Properties predicted by machine learning for known or invented materials (not first-principles results).

a-Si$_{0.57}$Mg$_{0.43}$O$_{0.77}$N$_{0.53}$ by ML-DFT (r2SCAN) (remark: a learned potential made the glass) => static dielectric constant 8.6
SnSe (space group Fddd) by ML-hybrid DFT (HSE06) => estimated bandgap 0.33 eV
PtP2 (space group P21/c), (001) surface, from the bulk band edges by ML-DFT (r2SCAN) => ionization potential 5.56 eV
Ge/Si0.875Ge0.125 on GaAs(110) by ML-HSE06 with spin–orbit coupling (remark: this method failed a lab check) => conduction band offset of Si$_{0.875}$Ge$_{0.125}$ with respect to Ge -0.38 eV